Estimates, from a fitted model

Columns: ML-estimated formation enthalpy per atom [eV per atom]; ML-estimated compression modulus [GPa]; ML-estimated thermal conductivity [W/(cm K)]; ML-estimated characteristic Debye temperature [K]
CeZr2HgS7: -1.6, 53, 0.008, 252
Nb2C (diniobium carbide): -0.60, 236, 0.38, 494
NaSmBH7: -0.39, 36.4, 0.022, 396
Pd2Br: -0.25, 75, 0.10, 180
Ag2FeSnSe4: -0.31, 48.0, 0.0072, 179
Tm2Ti3Cd3O12: -2.9, 154, 0.019, 419
Li3In2PO2F10: -2.9, 45.7, 0.016, 342
Hf7V8 [P4332, No. 212]: -0.06, 115, 0.10, 198